La$_2$AgGa$_7$ [I4$_1$md] by ML-r²SCAN → ε$_2$^inter(0.5 eV) 87
BaLaCu2 [P-6m2] by ML-r2SCAN+rVV10 → ε$_2$^inter(0.5 eV) 62
Y$_3$Au$_4$O$_2$ [C2/m] by ML-r²SCAN → ε$_2$^inter(0.5 eV) 27
Ta$_2$Au$_5$As [Pbam] by ML-r²SCAN → ε$_2$^inter(0.5 eV) 70